| formula | space group | case | method | remark | (-/0) CTL above the VBM [eV] |
|---|---|---|---|---|---|
| ordered CdGe<sub>0.5</sub>Si<sub>0.5</sub>P<sub>2</sub> | I-4 | vacant Ge site | ML-HSE06 hybrid DFT | further charges may be stable | 1.71 |
| InVO4 | P2/c | Fe on V's site | ML-r2SCAN with HSE06 band edges | further charges may be stable | 1.54 |
| YAlInO<sub>4</sub> | P-1 | Al-on-In antisite | ML-HSE06 hybrid DFT | further charges may be stable | 3.31 |
| La4N2S3 | C2/c | interstitial N | ML-r2SCAN+rVV10 with HSE06 band edges | further charges may be stable | 1.58 |
| InAl<sub>2</sub>Sb<sub>3</sub> | Cc | Mg at the Al position | ML-r2SCAN+rVV10 with HSE06 band edges | further charges may be stable | 0.02 |
| Ba<sub>2</sub>GeO<sub>4</sub> | I4/mmm | Ge interstitial | ML-r2SCAN with HSE06 band edges | further charges may be stable | 3.44 |
| ZnPtF<sub>6</sub> | R-3 | O at the F position | ML-r2SCAN with HSE06 band edges | further charges may be stable | 3.28 |
| BP | F-43m | C at the P position | ML-r2SCAN with HSE06 band edges | further charges may be stable | 0.10 |
| Ga<sub>7</sub>BN<sub>8</sub> | Cm | Mg at the B position | ML-HSE06 hybrid DFT | further charges may be stable | 0.27 |
| MgCu<sub>2</sub>O<sub>2</sub> | I4<sub>1</sub>/amd | Cu-on-Mg antisite | ML-DD-RSH-CAM | further charges may be stable | 1.38 |
| AgCuIn<sub>2</sub>S<sub>4</sub> | I-42m | Cu-on-In antisite | ML-r2SCAN with HSE06 band edges | further charges may be stable | 0.48 |
| C<sub>10</sub>H<sub>16</sub>N<sub>6</sub>NiO<sub>6</sub> | P2<sub>1</sub>/c | Zr at the O position | ML-r2SCAN with HSE06 band edges | further charges may be stable | 3.35 |
| H38C13S3N8O14 | P-1 | N vacancy | ML-DD-RSH-CAM | further charges may be stable | 5.34 |
| Sr<sub>7</sub>Ca<sub>2</sub>O<sub>9</sub> | P2/m | vacant Sr site | ML-HSE06 hybrid DFT | further charges may be stable | 0.65 |
| ordered Sr<sub>0.25</sub>Ca<sub>0.75</sub>Se | P-3m1 | Li at the Ca position | ML-r2SCAN with HSE06 band edges | further charges may be stable | 0.37 |
| Hg<sub>4</sub>PoTe<sub>3</sub> | P3<sub>1</sub>21 | vacant Hg site | ML-r2SCAN with HSE06 band edges | further charges may be stable | 0.09 |
| MgHgTe2 | Pmn21 | Cu on Mg's site | ML-r2SCAN+rVV10 with HSE06 band edges | further charges may be stable | 0.26 |
| AlB3N4 | P-43m | Hf on Al's site | ML-PBE0 | further charges may be stable | 5.50 |
| SiO<sub>2</sub> | C222<sub>1</sub> | N at the O position | ML-HSE06 hybrid DFT | further charges may be stable | 3.69 |
| C<sub>6</sub>H<sub>4</sub>N<sub>4</sub>O<sub>3</sub>Zn | P2<sub>1</sub>/c | vacant N site | ML-r2SCAN+rVV10 with HSE06 band edges | further charges may be stable | 3.92 |
| GeS | Pnma | B at the Ge position | ML-DD-RSH-CAM | further charges may be stable | 0.91 |
| Cs<sub>2</sub>NaScF<sub>6</sub> | Fm-3m | vacant Na site | ML-r2SCAN with HSE06 band edges | further charges may be stable | 2.16 |
| CdGa2Ge2O8 | P21/c | Sb on Ge's site | ML-r2SCAN with HSE06 band edges | further charges may be stable | 3.51 |
| BaMg<sub>2</sub>AlO<sub>4</sub>F | I4/mcm | vacant O site | ML-r2SCAN with HSE06 band edges | further charges may be stable | 6.27 |
| ordered Ba<sub>0.875</sub>Sr<sub>0.125</sub>Al<sub>2</sub>O<sub>4</sub> | P1 | P at the O position | ML-HSE06 hybrid DFT | further charges may be stable | 3.09 |
| FeS4W | No. 35 | point defect V_Fe | ML-r2SCAN+rVV10 with HSE06 band edges | further charges may be stable | 0.65 |
| BaAg<sub>2</sub>SnSeS<sub>3</sub> | P1 | N at the Se position | ML-DD-RSH-CAM | further charges may be stable | 0.14 |
| Rb<sub>2</sub>CdO<sub>2</sub> | Pbcn | Rb-on-Cd antisite | ML-r2SCAN with HSE06 band edges | further charges may be stable | 1.27 |
| LiMnIrH<sub>6</sub> | F-43m | vacant H site | ML-HSE06 hybrid DFT | further charges may be stable | 2.56 |
| ordered ZrSe<sub>0.5</sub>S<sub>1.5</sub> | C2/m | Ni at the Zr position | ML-HSE06 hybrid DFT | further charges may be stable | 0.44 |
| Y2SiO5 | C2/c | Zn on Y's site | ML-r2SCAN with HSE06 band edges | further charges may be stable | 1.72 |
| BaCuTeF | P4/nmm | Gd on Ba's site | ML-r2SCAN with HSE06 band edges | further charges may be stable; 4f levels left out | 1.81 |